crystal; symmetry; case; theory; result
MgH2Te2O8; P21/c; at T = 300 K; ML-DFT-r2SCAN; κ_lat without phonon-isotope scattering 4.9 W/(m K)
MnCa3O4; R-3m; at T = 300 K; ML-DFT-r2SCAN; κ_lat without phonon-isotope scattering 6.0 W/(m K)
SnAgCuCdBeS5; P-1; -; ML-r2SCAN+rVV10; lattice contribution to the thermal conductivity at 300 K (directional average, single isotope per element, r2SCAN + BTE) 1.55 W/(m K)
Ga3Al3O8; P-1; at 300 K; ML-DFT-r2SCAN; κ_lat without phonon-isotope scattering 15.6 W/(m K)